Task: estimate the ML-r2SCAN meta-GGA result for Zr5Co2Pt3 in C2/c.
Answer: resistivity times mean free path along worst axis 38 ×10⁻¹⁶ Ω m²

Task: estimate the ML-r2SCAN+rVV10 shifted to the HSE06 gap result for C4H7AgN2O3 in C2221.
Answer: onset of direct absorption at 10 per μm 5.8 eV

Task: estimate the ML-r2SCAN meta-GGA result for Cu7Si3Pb7 in Fm-3m.
Answer: spin polarisation of current 13 %

Task: estimate the ML-r2SCAN meta-GGA result for Rb2Li14Zr3O14 in Immm (at 300 K).
Answer: lattice thermal diffusivity 1.0 mm²/s

Q: What does ML-r2SCAN+rVV10 give for Y2Te2S in P21/m (at 300 K)?
A: The median free path (heat carriers) is 22 nm.

Q: What does ML-r2SCAN+rVV10 give for Sr2CoIn in R3m?
A: The reflectance (633 nm) is 56 %.

Q: What does ML-r2SCAN+U give for a neutral O vacancy in Th(TeO3)2 in P21/c?
A: The change of the net moment by a vacancy is 0.00 μB.

Q: What does ML-r2SCAN meta-GGA give for Sn2BP in I-42d?
A: The reflectance below the gap is 0.33.

Q: What does ML-r2SCAN meta-GGA give for W5Ir2B14 in Pmmn?
A: The interband ε2 (1.5 eV) is 21.

Task: estimate the ML-r2SCAN and r2SCAN+rVV10 result for GeO in Pnma.
Answer: refractive index 2.5

Task: estimate the ML-r2SCAN with HSE06 band edges result for Fe on Ca's site in CaAl2O(BO3)2 in R-3c (in the growth that favours it most) (remark: further charges may be stable).
Answer: formation energy with Fermi level at valence band top (charge 0) 1.6 eV

Q: What does ML-r2SCAN meta-GGA give for Cs2CN2 in C2/m?
A: The longitudinal sound speed is 3.0 km/s.